Task: estimate the ML-r²SCAN+rVV10 result for orthorhombic InLiNa2Sb2 (Ibam).
Answer: estimated band gap 0.5 eV

Task: estimate the ML-r²SCAN+rVV10 result for Ca6N2Te3 (I4/mmm) (at 300 K).
Answer: κL (isotopically pure) 3 W m-1 K-1

Task: estimate the ML model of a learned potential result for non-crystalline Si19.4Ti11.4Mg3.8O65.4.
Answer: volumetric mass density 2.8 g/cm3

Task: estimate the ML-r²SCAN+rVV10 result for the (010) surface of K3(SH)S (P21/c).
Answer: ionization energy 3.0 eV